According to ML-r²SCAN, HfMgNi2 [P21/m] has an elastic stiffness constant C11 of 179 GPa.

At the ML-r²SCAN+rVV10 level, Ba3Pt2P3 [#160] shows a L* (CIELAB colour) of 65.5.

At the ML-r²SCAN+rVV10 shifted to the HSE06 gap level, Al3Ga2SiAs5 [#122] shows a refractive index in the long-wavelength limit of 3.08.

At the ML-r²SCAN+U shifted to the HSE06 gap level, MgFe2(AsO4)2 [#5] shows a theoretical maximum power conversion efficiency of a 0.5 μm thick solar cell from direct absorption of 1.1 %.

At the ML-r²SCAN level, MgPd6In5 [#65] shows an rms Fermi velocity ⟨v_F²⟩^(1/2) of 10.2 ×10⁵ m/s.

At the ML-r²SCAN level, Mg12In3La [P4/mmm] shows an elastic stiffness constant C66 of 27.2 GPa.

At the ML-r²SCAN level, La2ReO5 [P4/n] shows an in-plane (ab) electron effective mass of 5.3 m₀.

At the ML-r²SCAN level, InHfPd2Hg2 [#164] shows a bulk modulus divided by modulus of rigidity of 4.10.

At the ML-r²SCAN level, MnY2Pd2Al7 [#166] shows a volume-normalised absorption cross-section of a small spherical particle in water over 700–1350 nm of 5.45 μm²/μm³.

According to ML-r²SCAN, CdBeS2 [#122] has a thin-film piezo coefficient e31f (max.) of 0.206 C/m2.

According to ML-r²SCAN, Ba5Te3O14 [#64] has a pressure derivative of the band gap of 43 meV/GPa.

According to ML-r²SCAN, LuNbO4 [#88] has a vibrational free energy F_vib at T = 200 K of 54.7 meV atom⁻¹.